# Estimates from a network trained on simulations for possibly hypothetical materials

[ML-PBEsol+U] Ba2MnB6O12 (R-3) (remark: without LO-TO splitting): highest zone-center phonon frequency = 1497 cm⁻¹
[ML-r2SCAN] AgScCl4(100) surface (Cmmm): surface energy = 0.1 J/m²